# A fitted model's guesses for possibly hypothetical materials (not simulated directly)

With ML-r²SCAN+U, we obtain for Lu₂TeP₆Se₃O₂₄ (P1, #1) a shear modulus of 25.5 GPa.
With ML-r²SCAN+rVV10 with HSE06 band edges, we obtain for a vacancy on the bismuth sublattice (V_Bi) in Bi₄HgNa₉BaRb (P2₁/m, #11) (remark: further charges may be stable) a transition level above valence band (+1/0) of 0.58 eV.
Calculations on CuLi₂SiSe₄ (I4̄, #82) with ML-DFT (r2SCAN) yield a bulk modulus of 41.0 GPa.
Calculations on Ba₄As₂O (Cmce, #64) with ML-r²SCAN+rVV10 yield a hole mass of 0.70 m_e.